# Machine-learning estimates for possibly hypothetical materials

Formula & Functional & Remark & Unrelaxed work of adhesion [J/m²] \\
\hline
Sc on amorphous Al2O3 with 7 O/nm² between them & ML-r2SCAN meta-GGA & a learned potential made the glass & 2.84 \\
crystalline Cu3TiN4 on amorphous ZrO2 & ML-r2SCAN meta-GGA & a learned potential made the glass & 2.02 \\
a-Al$_2$O$_3$ covered by largely disordered Hf$_3$Cr & ML-r2SCAN meta-GGA & a learned potential made the glass & 4.22 \\
a-SiO$_2$ covered by Ti$_3$Ba & ML-r2SCAN meta-GGA & a learned potential made the glass & 2.38 \\